{"formula": "Sr5Ca6Sn6Te17", "sg": "Immm", "xc": "ML-r²SCAN+rVV10", "hole mass [m_e]": 0.235}
{"formula": "CaB2O4(001) (Pbcn) with a GaAs(111)B (F-43m) overlayer", "xc": "ML-r²SCAN+rVV10 with HSE06 band edges", "valence offset (film less substrate) [eV]": 3.92}
{"formula": "TlSr12Co11Sc12Se36", "sg": "Imm2, #44", "xc": "ML-r2SCAN", "predicted band gap [eV]": 0.36}
{"formula": "fcc aluminum", "case": "Bi in dilute solid solution", "xc": "ML-r2SCAN", "heat of solution from its element [eV]": 1.92}
{"formula": "Mn3CrGa2C2", "sg": "P3m1, #156", "xc": "ML-r2SCAN", "plasma frequency [eV]": 2.15}
{"formula": "Ca0.5Pb0.5Zr0.75Sn0.25O3/Ba0.5Sr0.5Zr0.25Sn0.75O3 on KTa0.5Nb0.5O3(001)", "xc": "an ML model of a dielectric-dependent hybrid with spin–orbit coupling", "remark": "this method failed a lab check", "hole barrier from the first layer into the second [eV]": 1.63}
{"formula": "GaP0.9375Sb0.0625/In0.5625Ga0.4375As on GaAs(001)", "xc": "ML-HSE06 with spin–orbit coupling", "remark": "this method failed a lab check", "electron barrier from the first layer into the second [eV]": -0.48}
{"formula": "Bi2Se3(0001) (R-3m) with a SrGeO3(11-1) (C2/c) overlayer", "xc": "ML-r²SCAN+rVV10 with HSE06 band edges", "valence offset (film less substrate) [eV]": -2.45}